Within ML-r²SCAN, Ag17Au5Ba6 (R-3m) is found to have an interband ε2 (1.25 eV) of 26.7.
Within ML-r²SCAN, Al5PdS (P4/mmm) is found to have an elastic constant (C11) of 161 GPa.
As5O19RbTi3 (P63/m) was studied in ML-HSE06, where its birefringence equals 0.055.
Within ML-r2SCAN+rVV10 shifted to the HSE06 gap, O8S2Sn (C2/c) is found to have an efficiency of an ideal solar cell 0.5 μm thick by direct absorption of 0.0 %.